Machine-learning estimates, not calculations

## FeAl3Si2(001) on BaAg5(10-10)
ML-r2SCAN+rVV10 results
work of separation: 2.4 J m-2